# Surrogate-model predictions (not simulated directly)

Calculations on Mg2Co5SnB2 (P4/mbm) with ML-PBEsol yield a bulk modulus B of 185 GPa.

Calculations on Sr7ThGa8B4Os4Au4 (Pm, no. 6) with ML-r2SCAN yield a bulk modulus B of 70 GPa.

With ML-r2SCAN, we obtain for ScHfCN (P4/mmm, no. 123) a bulk modulus B of 231 GPa.

With ML-r2SCAN, we obtain for Mg9ScSn2Pt7Rh14 (P3m1, no. 156) a bulk modulus B of 178 GPa.